# Approximate values from a learned model for real and hypothetical materials (not calculations)

| crystal | symmetry | system | functional | remark | result |
|---|---|---|---|---|---|
| Cd2ThBa2Sb4 | #12 | Ba vacancy (V_Ba) | ML-r2SCAN with HSE06 band edges | further charges may be stable | donor level (+/0) above Ev 0.02 eV |
| Fe8Ca4Si9 | #123 | (100) surface plane | ML-r²SCAN | - | vacuum work function 3.65 eV |
| Nb4Pt | I4/m | - | ML-r2SCAN+rVV10 | - | shear modulus G 74 GPa |
| Sm10S19 | #86 | - | ML-r²SCAN | - | electron effective mass m* 0.37 m0 |
| C13H9IP2O4 | #2 | - | ML-r2SCAN+rVV10 | - | ΔEf -0.29 eV atom⁻¹ |
| Ta5NbC6 | C2/m | - | ML-r²SCAN | - | ΔEf -0.69 eV atom⁻¹ |
| LaCu2Si2 | I4/mmm | neutral Cu vacancy, Cu-rich | ML-r²SCAN | - | E_f 1.27 eV |
| SnTiO4 | #31 | - | ML-r2SCAN and r2SCAN+rVV10 | - | static εr 42.6 |
| NaBa4CuO10C2 | #121 | - | ML-r2SCAN+rVV10 | - | shear modulus G 37.7 GPa |
| junction between In0.875Ga0.125As0.25P0.75 and CdMgS (Cd fraction 0.625), coherently strained to (001)-oriented InP | - | - | ML-HSE06 + SOC | this method failed a lab check | valence band lineup (In0.875Ga0.125As0.25P0.75 measured from Cd0.625Mg0.375S) 1.32 eV |
| crystalline Hf3TaC4/a-HfO2, interfacial oxygen 4.5 nm⁻² | - | - | ML-r²SCAN | a learned potential made the glass; this method failed a lab check | effective work function 3.58 eV |
| WMoSe4 | P-6m2 | As on W's site | ML-r2SCAN+rVV10 with HSE06 band edges | further charges may be stable | donor level (+/0) above Ev 0.22 eV |